Approximate values from a learned model (not calculations):

[ML-HSE06 with spin–orbit coupling] cadmium telluride/Hg₀.₅Mg₀.₅S₀.₁₂₅Se₀.₁₂₅Te₀.₇₅ interface, strained to CdTe (001): estimated bandgap of the second layer = 1.01 eV
[ML-r2SCAN+U] MgFeAs₂O₈ [No. 2]: C33 = 153 GPa